Learned estimates of DFT results for known or invented materials (not calculations)

ML-r2SCAN+rVV10 gives a Cmcm YGe(001)/Fm3̄m GeTe(111) junction (remark: this method failed a lab check) an ideal work of separation (W_sep) of 1.31 J m-2.
ML-r2SCAN+rVV10 predicts that a Pnma Sb₂Se₃(100)/P4₃2₁2 Cu₂S(100) junction (remark: this method failed a lab check) has an ideal work of separation (W_sep) of 0.40 J m-2.
ML-r2SCAN+rVV10 predicts that an I23 Bi₁₂SiO₂₀(110)/Im3̄m Ta(110) junction, coincidence cell 2 (remark: this method failed a lab check) has an ideal work of separation (W_sep) of 3.75 J m-2.
ML-r2SCAN+rVV10 predicts that Pnma BaCO3(101) on I-43d Bi4Ge3O12(100) (remark: this method failed a lab check) has an ideal work of separation (W_sep) of 0.76 J m-2.
ML-r2SCAN+rVV10 predicts that a Fm3̄m TiN(100)/F4̄3m BP(110) junction, coincidence cell 2 (remark: this method failed a lab check) has an ideal work of separation (W_sep) of 1.13 J m-2.
ML-r2SCAN+rVV10 predicts that Fm-3m NiSi2(111) on R-3m Bi(0001) (remark: this method failed a lab check) has an ideal work of separation (W_sep) of 0.70 J m-2.
ML-r2SCAN+rVV10 predicts that a P4̄m2 InGaAs₂(112) [zincblende (110)]/Fm3̄m Co₂FeAl(110) junction (remark: this method failed a lab check) has an ideal work of separation (W_sep) of 2.45 J m-2.
ML-r2SCAN+rVV10 gives a Fm3̄m NaCl(110)/R3̄c Al₂O₃(112̄3) junction, coincidence cell 2 (remark: this method failed a lab check) an ideal work of separation (W_sep) of 1.09 J m-2.